Machine-learning estimates, not calculations

With ML-estimated HSE06, we obtain for a sodium interstitial beside yttrium in place of one gallium atom in zinc-blende GaP a binding energy of the +1 complex of 0.13 eV.
With ML-HSE06, we obtain for a nearest-neighbor pair of P on the Ga site and substitutional N on the O sublattice in β-Ga2O3 (remark: shallow levels aren't counted) a +3/+2 level relative to the VBM of 0.83 eV.
With ML-predicted HSE06, we obtain for the Li-on-Hf substitution and a vacancy on the O sublattice on neighbouring sites in monoclinic HfO2 a binding energy (positive if they attract) (Li_Hf(-3) + v_O(+2) → Li_Hf–v_O(-1)) of 2.6 eV.
Calculations on one Li atom in place of a host B atom in the first coordination shell of B occupying one N site in h-BN with ML-predicted HSE06 yield a binding energy (positive if they attract) (B_N(+1) + Li_B(+1) → B_N–Li_B(+2)) of 5.6 eV.
With ML-HSE06, we obtain for hafnium hopping via vacancies in SiC (P63mc) (4H, on C's site, paired with a vacancy of C, charge 0) a migration energy of 5.1 eV.
Calculations on the +1 state of Mo atom at an interstitial site in Al2O3 (C2/m) (θ-phase) with ML-estimated r2SCAN yield a migration barrier of 0.59 eV.
With surrogate HSE06, we obtain for B_i, q = +1 in GeO2 (P3121) (α-quartz) an energy barrier for diffusion (excluding formation) of 1.31 eV.
With estimated HSE06, we obtain for Ge on Zr's site next to interstitial Be in m-ZrO2 a binding energy with the Fermi level at the conduction band's bottom of 0.55 eV.
Calculations on P substituting for Si next to one H atom in an interstitial position in alpha-quartz SiO2 with ML-estimated HSE06 (remark: shallow levels aren't counted) yield a transition level above valence band (+2/0) of 3.31 eV.
With ML-HSE06, we obtain for the Re-on-Ga substitution immediately neighbouring the Si_Ga substitutional defect in wurtzite GaN a binding energy (Fermi level at mid-gap) of -0.4 eV.
With ML-estimated HSE06, we obtain for W substituting for In directly beside substitutional S on the As site in In0.5Ga0.5As, with In and Ga in alternate (001) planes (the real alloy is mostly random) a charge-neutral pair binding energy of 0.09 eV.
Calculations on Ca-site Sc with an adjacent Ca vacancy with charge -1 in fluorite CaF2 with estimated r2SCAN yield a kinetic barrier to long-range diffusion of 2.48 eV.
With estimated HSE06, we obtain for the Cl_O-H_i pair in fluorite CeO2 a pair binding energy (Cl_O(+1) + H_i(0) → Cl_O–H_i(+1)) of 0.21 eV.
With ML-predicted r2SCAN, we obtain for migration of interstitial palladium in HfSiO4 (I41/amd) (zircon-type, charge +3) a rate-limiting migration barrier of 0.93 eV.
Calculations on Si occupying one Ge site adjacent to a single Be interstitial in diamond-cubic Ge (Fd-3m) with ML-HSE06 yield a complex binding energy, Si_Ge(0) + Be_i(0) → Si_Ge–Be_i(0) of 0.26 eV.
With ML-estimated HSE06, we obtain for the 1NN complex of S on the N sublattice with Al substituting for Si in β-Si3N4 (P63/m) a binding energy evaluated at the valence band's top of 0.43 eV.
With ML-HSE06, we obtain for a silver atom occupying a hafnium site paired with scandium on the hafnium site in HfZrO4 (Pc) (an ordered alloy) a binding energy (positive if they attract) (Fermi level at the host's own trapped hole's level) of 0.66 eV.
Calculations on substitutional As on the Si sublattice paired with a Cr_i interstitial in diamond cubic Si (Fd-3m) with surrogate HSE06 (remark: shallow levels aren't counted) yield a charge transition level (+2/+1) below the conduction band minimum of 0.53 eV.
With ML-predicted HSE06, we obtain for Se replacing an As atom paired with an extra, interstitial K atom in zinc-blende GaAs (F-43m) a defect-pair binding energy for Se_As(+1) + K_i(+1) + 2 e⁻ → Se_As–K_i(0) of -0.07 eV.
Calculations on an interstitial K atom paired with the K-on-La substitution at nearest-neighbour distance in hexagonal La2O3 with ML-predicted HSE06 (remark: shallow levels aren't counted) yield a location of ε(+1/-1) above the valence band edge of 1.01 eV.
Calculations on a complex of aluminum in place of one zinc atom and a Sb_Zn substitution in zincite (ZnO) with ML-HSE06 (remark: shallow levels aren't counted) yield a position of the +3/+2 level above the VBM of 1.25 eV.
Calculations on the P_In-Ta_In complex in zinc-blende InP with ML-estimated HSE06 (remark: shallow levels aren't counted) yield a +3/+2 level relative to the VBM of 0.26 eV.
Calculations on antimony on the zinc site next to a Co_i interstitial in crystalline InGaZnO4, with Ga and Zn ordered in rows with ML-HSE06 (remark: shallow levels aren't counted) yield a (+1/0) level measured from the valence band maximum of 2.97 eV.
With estimated HSE06, we obtain for the Sc_Al-O_i complex in wurtzite AlN a binding energy of the complex formed via Sc_Al(0) + O_i(+1) → Sc_Al–O_i(+1) of 0.45 eV.
Calculations on N at an interstitial site directly beside an interstitial K atom in 2H-MoS2 with surrogate HSE06 (remark: shallow levels aren't counted) yield a transition level above valence band (+1/0) of 0.37 eV.
Calculations on a complex of a K atom at an interstitial site and a Li_i interstitial in cubic diamond (C) with ML-estimated HSE06 yield a binding energy associated with K_i(+1) + Li_i(-1) → K_i–Li_i(0) of 2.65 eV.
Calculations on a single N interstitial and substitutional Be on the In site side by side in bixbyite In2O3 (Ia-3) with ML-predicted HSE06 yield a binding energy (positive if they attract) (Be_In(-1) + N_i(+1) → Be_In–N_i(0)) of 1.64 eV.